However they are worded, all statements below give machine-learned estimates of the named method's results, not calculations or measurements. Some random noise has been added.

Within estimated r2SCAN, the relaxed separation work (lower of the values for leaving the impurity on the film or on the substrate) for La-ended X1 oxyorthosilicate-type La2SiO5(010) coated with Pt(111), with 8.1 atoms/nm² of Ti at the boundary (remark: not checked against measurements) comes to 1.03 J/m².
What does estimated r2SCAN+rVV10 give for the impurity-modified work of separation of C54-type TiSi2(010) covered first with 4.9 O atoms per square nanometre and then with In(101) (remark: this method has passed no lab check, and failed one on pairs that react)? 1.3 J/m2.
The estimated HSE06 prediction for the pair binding energy of Al at an interstitial site as a nearest neighbour of Pd at an interstitial site in bulk hexagonal BN (remark: all defects neutral) is 2.9 eV.
For the As-on-Si substitution at the junction of V and SiGe(110) (remark: an idealized interface), the segregation energy (energy change on moving the dopant from inside the semiconductor to its most stable interface site) at the estimated r2SCAN level of theory is -1.35 eV.
With estimated r2SCAN, the segregation energy (minimum dopant energy over interface sites minus its energy within the semiconductor) for Bi at a site normally held by Si at the Si(110) face beneath a layer of LaIr2 (remark: an idealized interface) is -2.0 eV.
